# Surrogate-model predictions for possibly hypothetical materials (not simulated directly)

Compound, Theory, Remark, Work of interfacial separation [J/m2]
Fm-3m Xe(111) on F-43m AlSb(111)B, ML-r2SCAN+rVV10, this method failed a lab check, 0.14
I4/m Ti4O5(100) on Pna21 ZnGeN2(010), ML-r2SCAN+rVV10, this method failed a lab check, 2.77
Sr2Nb5O9(001) on top of hexagonal BN(0001), ML-r2SCAN+rVV10, this method failed a lab check, 0.49
ZnSe(110) on top of Cu2O(110), ML-r2SCAN+rVV10, this method failed a lab check, 0.93